Cs₃Ca₂CuPb₃F₂₁ (P1̄, no. 2) / ML-r²SCAN / hole mass 40 m_e
Sr₂In₂O₅ (Ima2, no. 46), substitutional Zn on the In site (Zn_In), in the growth environment that most promotes this defect / ML-r2SCAN with HSE06 band edges (remark: further charges may be stable) / formation energy with Fermi level in mid gap 0.47 eV
La₅Ga₃ (I4/mcm, no. 140) / ML-r²SCAN / bulk modulus 42.4 GPa
FeSi₇ (Im3̄m, no. 229) / ML-r2SCAN, quasi-harmonic to first order / mean linear thermal expansion at 300 K by r2SCAN 5.9 10⁻⁶/K
Pr₄Mg₅Ge₆ (P6/mmm, no. 191) / ML-r²SCAN / shear modulus 49 GPa
Ru4Rh5 (R-3m) / ML-r²SCAN / bulk modulus 313 GPa
Al0.375Ga0.625As0.875P0.125/GaAs0.875Sb0.125 on GaAs(001) / ML-HSE06 + spin-orbit coupling (remark: this method failed a lab check) / hole barrier from the first layer into the second -0.48 eV
CdBSbS (Pmn21), (110) surface / ML-r²SCAN / surface energy 0.39 J/m2